Rough figures, taken from calculations and perturbed at random

Compound  Space group  System  Functional  Remark  Result
monoclinic HfO2  P21/c  Sn on Hf's site next to interstitial Li  approximate DFT-HSE06  -  E(-1/+1) - E_VBM 4.17 eV
wurtzite AlN  P63mc  C on N's site next to O on N's site  approximate DFT-HSE06  -  complex binding energy ((C(N)–O(N))⁺² from C(N)⁺¹ + O(N)⁺¹, > 0 is attractive) -0.28 eV
2H-tungsten(IV) selenide  P6_3/mmc  Mo(W)-O(Se) pair  approximate DFT-HSE06  -  complex binding energy ((Mo(W)–O(Se))⁰ from Mo(W)⁰ + O(Se)⁰, > 0 is attractive) -0.41 eV
monoclinic zirconium(IV) oxide  -  tin–vacancy pair moving on the zirconium sublattice, -4 charge state  approximate DFT-HSE06  -  migration energy along [0 0 1] 2.68 eV
cubic boron nitride  -  v(N)-H(i) pair  approximate DFT-HSE06  v_N–H_i(-1) can rearrange into a lower defect; v_N–H_i can rearrange into a lower defect; v_N can rearrange into a lower defect  complex binding energy ((v(N)–H(i))⁻¹ from v(N)⁰ + H(i)⁻¹, > 0 is attractive) 4.42 eV
bixbyite diindium trioxide  Ia-3  Ge(In)-F(i) pair  approximate DFT-HSE06  Ge_In–F_i can rearrange into a lower defect  E_CBM - E(0/+1) 2.47 eV
alpha-aluminum(III) oxide  -  Cl(O)-Ga(Al) pair  approximate DFT-HSE06  -  complex binding energy ((Cl(O)–Ga(Al))⁺² from Cl(O)⁺¹ + Ga(Al)⁺¹, > 0 is attractive) 0.51 eV
hexagonal lanthanum sesquioxide  P-3m1  Si(La)-H(i) pair  approximate DFT-HSE06  -  E_CBM - E(0/+2) 2.41 eV
monoclinic hafnium zirconate  Pc  point defect v(Hf), modeled as an ordered alloy  approximate DFT-HSE06  v_Hf(0) can rearrange into a lower defect; the host may rearrange around v_Hf(0); the host may rearrange around v_Hf(-1); v_Hf can rearrange into a lower defect  E(-1/0) - E_VBM 1.45 eV
rhombohedral lanthanum aluminium oxide  -  Ca(La)-Hf(Al) pair  approximate DFT-HSE06  -  complex binding energy ((Ca(La)–Hf(Al))⁰ from Ca(La)⁻¹ + Hf(Al)⁺¹, > 0 is attractive) 0.21 eV
monoclinic gallium sesquioxide  -  In(Ga)-N(O) pair  approximate DFT-HSE06  -  complex binding energy ((In(Ga)–N(O))⁻¹ from In(Ga)⁰ + N(O)⁻¹, > 0 is attractive) 0.3 eV
4H-carborundum  -  Cl(C)-P(C) pair  approximate DFT-HSE06  at or just beyond a band edge in HSE06  E(-2/-1) - E_VBM 3.96 eV
β-trisilicon tetranitride  -  Hf(Si)-v(Si) pair  approximate DFT-HSE06  Hf_Si–v_Si(0) can rearrange into a lower defect; the host may rearrange around Hf_Si–v_Si(0); the host may rearrange around Hf_Si–v_Si(-1); Hf_Si–v_Si can rearrange into a lower defect  E(-1/0) - E_VBM 1.35 eV
rhombohedral yttrium oxide fluoride  -  calcium interstitial migration, +2 charge state  approximate DFT-r2SCAN  In r2SCAN the search met a form with two or more host atoms on other elements' sites, 2.2 eV under the path's top  3D migration barrier 3.61 eV
gallium mononitride  -  As(N)-Li(Ga) pair  approximate DFT-HSE06  As_N–Li_Ga can rearrange into a lower defect  E(-1/0) - E_VBM 1.78 eV
elemental silicon  -  S(Si)-Se(Si) pair  approximate DFT-HSE06  -  E(+1/+2) - E_VBM 0.86 eV
cubic yttrium sesquioxide  -  F(O)-Ge(Y) pair  approximate DFT-HSE06  -  complex binding energy (neutral pair from neutral constituents, > 0 is attractive) 2.41 eV
alpha-tin(II) oxide  -  In(Sn)-v(O) pair  approximate DFT-HSE06  -  E(-1/+1) - E_VBM 0.15 eV
zinc monoselenide  -  hydrogen interstitial migration, -1 charge state  approximate DFT-HSE06  -  3D migration barrier 1.68 eV
gallium monophosphide  -  bromine interstitial migration, -1 charge state  approximate DFT-r2SCAN  The lowest form's or the saddle's largest moves, in the smaller cell and then in HSE06, add up to over 0.8 Å, so HSE06's value is less sure  3D migration barrier 0.95 eV
gallium monoarsenide  -  Zn(Ga)-H(i) pair  approximate DFT-HSE06  at or just beyond a band edge in HSE06  E(-2/0) - E_VBM 1.36 eV
SiGe  F-43m  Hf migration by the interstitial mechanism, ordered zinc-blende, charge 0, unpaired electrons: 2  approximate DFT-HSE06  If the spin changes on the way, to 0 unpaired electrons, the barrier in HSE06 could be as low as 1.75 eV  3D migration barrier 2.23 eV
tetragonal rutile tin(IV) oxide  -  In(Sn)-N(O) pair  approximate DFT-HSE06  -  E_CBM - E(-1/+3) 2.01 eV
CaF2  Fm-3m  Be migration by the vacancy mechanism, fluorite-type, on Ca's site, paired with a vacancy of Ca, charge -2  approximate DFT-r2SCAN  -  3D migration barrier 1.97 eV
quartz-type germanium(IV) oxide  -  N(O)-P(Ge) pair  approximate DFT-HSE06  -  E(0/+1) - E_VBM 1.93 eV
zircon-type hafnium(IV) silicate  -  F(O)-P(Si) pair  approximate DFT-HSE06  -  E(-4/0) - E_VBM 6.7 eV
α-quartz silicon(IV) oxide  P3_221  N(O)-Sn(Si) pair  approximate DFT-HSE06  -  E(0/+1) - E_VBM 1.5 eV
ZnS  F-43m  O migration by the interstitial mechanism, zinc-blende, charge -2  approximate DFT-r2SCAN  -  3D migration barrier 1.36 eV